Q: What does ML-r2SCAN+rVV10 give for triclinic H20C31SN3Cl3O7 (P-1) (remark: without LO-TO splitting)?
A: The ω_max(Γ) is 3309 1/cm.

Task: estimate the ML-DFT-HSE06 result for monoclinic Mn5Cr2S8 (P2).
Answer: predicted band gap 1.14 eV

Q: What does ML-DFT-r2SCAN give for LaNi3Al2 (P6/mmm)?
A: The plasma frequency ω_p is 4.71 eV.

Task: estimate the ML-DFT-r2SCAN result for Li3GeAs3Te7 (P1).
Answer: electronic part of the relative permittivity at the r²SCAN level 15.9

Q: What does ML-DFT-PBEsol give for cubic Cr3Mn3Be (Fd-3m)?
A: The formation energy from the elements is -0.03 eV per atom.

Task: estimate the ML-DFT-r2SCAN result for Pd as a dilute alloying solute in alpha-Al.
Answer: E_sol relative to the pure solute element -1.48 eV

Task: estimate the ML-DFT-r2SCAN result for monoclinic BaAl2GeO6 (C2/c).
Answer: hole effective mass m_p* 3.5 mₑ

Task: estimate the ML model of the study of adsorption in HSE06+D4 (starting from r2SCAN+rVV10's structures) result for monoclinic BSeF(001) (P2_1/m).
Answer: E_ads(H) from HSE06+D4 1.06 eV

Task: estimate the ML-HSE06 + spin-orbit coupling result for the interface of Ge1−xSnx (x = 0.125) with Si1−xGex (x = 0.0625), coherently strained to (001)-oriented GaP0.5625Sb0.4375 (remark: this method failed a lab check).
Answer: electron barrier from Ge0.875Sn0.125 into Si0.9375Ge0.0625 -0.47 eV

Q: What does an ML model of the study of a defect (r2SCAN, against HSE06's band edges) give for Al on Si's site in SiC (F-43m) (remark: further charges may be stable)?
A: The defect formation energy for a midgap Fermi level, minimized over the allowed atomic chemical potentials is 1.11 eV.

Q: What does ML-DFT-r2SCAN give for a stack with a mixed oxide of praseodymium (75%) and aluminum (25%) between amorphous SiO2 and amorphous HfO2 (remark: a learned potential made the glass; this method failed a lab check; the HfO2 is largely crystalline)?
A: The threshold voltage shift is -0.479 V.

Q: What does ML-r2SCAN+rVV10 give for a hexagonal Tc(0001)/rhombohedral RbHoO2(0001) junction (remark: this method failed a lab check)?
A: The separation work is 0.42 J m-2.

Task: estimate the ML model of the study of adsorption in HSE06 (starting from r2SCAN+rVV10's structures) result for monoclinic TlTaI6(11-1) (C2/c).
Answer: E_ads of CO (HSE06) -0.13 eV

Task: estimate the ML-r2SCAN+rVV10 result for the ML PdS2/VTe2 interface.
Answer: unrelaxed work of adhesion 0.29 J m-2

Q: What does ML-DFT-r2SCAN give for SrRhZn2 (Cmcm)?
A: The K_0 is 54 GPa.

Task: estimate the ML-DFT-r2SCAN result for Ag as a dilute alloying solute in hexagonal Hf (P6_3/mmc).
Answer: E_sol relative to the pure solute element 0.45 eV

Task: estimate the ML-DFT-r2SCAN result for Pd2IrO6 (Pnnm).
Answer: formation energy from the elements -0.62 eV per atom

Q: What does ML-DFT-r2SCAN give for monoclinic Sr2CrPaS6 (P2_1/c)?
A: The hole effective mass m_p* is 2.16 mₑ.

Task: estimate the ML-DFT-r2SCAN result for alpha-NaFeO2-type KCeS2(10-14).
Answer: ionization potential 2.91 eV

Task: estimate the ML-DFT-HSE06 result for melt-quenched amorphous silicon strontium titanium yttrium oxide (Sr/(Si+Sr+Ti+Y) = 0.2, Ti/(Si+Sr+Ti+Y) = 0.18, Y/(Si+Sr+Ti+Y) = 0.17) (remark: a learned potential made the glass).
Answer: predicted gap with tail states 4.75 eV

Task: estimate the ML-DFT-HSE06 result for monoclinic Y3Hf3Ga3As6N4 (P2_1).
Answer: predicted band gap 0.49 eV

Q: What does ML-r2SCAN with hybrid band edges give for amorphous Al0.7Si0.3O1.65 on top of SiGe (remark: a learned potential made the glass; this method failed a lab check)?
A: The conduction band offset (CBO, Al0.7Si0.3O1.65 relative to SiGe) is 2.51 eV.

Q: What does ML-DFT-r2SCAN give for CrP2 on Si(110)?
A: The interfacial energy is 1.21 J m-2.

Task: estimate the ML-DFT-r2SCAN result for orthorhombic Ca2LaVN4 (Pmn2_1).
Answer: m_e* 1.73 mₑ